ML-r2SCAN+rVV10 gives BaCaTl4SnGeBi4 (space group P-1) an interband ε2 (1.25 eV) of 37.0.